Estimated by a model fitted to DFT

crystal, method, remark, W_sep [J m-2]
I4mm Pb2ZrTiO6 (100) [perovskite (110)]/Pnma LaLuO3 (100) junction, ML-estimated r²SCAN+rVV10, -, 2.73
Ni(111) on YAlO3(100) (orthorhombic perovskite structure), ML-estimated r²SCAN+rVV10, this method failed a lab check: a work of adhesion's change between two substrates, 1.51
Fm-3m ErSb (100)/Pm-3m BaMoO3 (100) junction, ML-estimated r²SCAN+rVV10, -, 1.5
Rh (111)/anti-rutile-structured Ti2N (101) interface, ML-estimated r²SCAN+rVV10, "this method has passed no lab check, and failed one on pairs that react", 4.39
Pnnm InS (101)/P-3m1 MgCl2 (0001) junction, ML-estimated r²SCAN+rVV10, -, 0.24
Pm-3m K3AuO (110)/P6_3mc MgTe (11-20) junction, ML-estimated r²SCAN+rVV10, -, 0.21
Fd-3m YNi2 (111)/Pm-3m RuAl (100) junction, ML-estimated r²SCAN+rVV10, -, 4.28
I4/mmm TiAl3 (001)/C2/c Cu6Sn5 (001) junction, ML-estimated r²SCAN+rVV10, -, 2.68
R-3m PtCoO2 (0001)/R-3m SrCN2 (01-12) junction, ML-estimated r²SCAN+rVV10, this method failed a lab check: work of separation, 1.9
P2_1/c Pd7Se2 (001)/Pa-3 RuS2 (100) junction, ML-estimated r²SCAN+rVV10, this method failed a lab check: work of separation, 1.83
P6/mmm ScB2 (10-11)/P4/nmm AcOCl (001) junction, ML-estimated r²SCAN+rVV10, this method failed a lab check: work of separation, 0.47
Fm-3m CsH(110) on F-43m CuBr(110), ML-estimated r²SCAN+rVV10, -, 0.36